Predictions of a model fitted to DFT (not calculations):

- BaSnO3/Sr0.5Pb0.5ZrO3 on SrHf0.75Ti0.25O3(001): an ML model of a dielectric-dependent hybrid+SOC (remark: this method failed a lab check) electron barrier from BaSnO₃ into Sr₀.₅Pb₀.₅ZrO₃ 2.3 eV
- fcc Cu, Ru in dilute solid solution: ML-r2SCAN E_sol relative to the pure solute element 1.1 eV
- a-Bi₂₀Ge₂₉Se₅₁ (at.%): ML-r²SCAN with HSE06's shift (remark: a learned potential made the glass; this method failed a lab check) estimated Tauc gap 1.0 eV
- orthorhombic BeZnS₂ in Pmn2₁: ML-r2SCAN ε_∞ 5.2
- hexagonal BiPdCa in P-6m2: ML-r2SCAN electron-phonon resistivity at 300 K 28 μΩ cm
- a-(La₂O₃)₀.₃₃₆(Al₂O₃)₀.₃₀₃(SrO)₀.₃₆₁: ML-r2SCAN (remark: a learned potential made the glass) static relative permittivity 17
- rhombohedral VZr₃F₁₅ in R-3c: ML-HSE06 ε_∞ 2.4
- GaVO4 in P3121: ML-r2SCAN bulk elastic modulus 15 GPa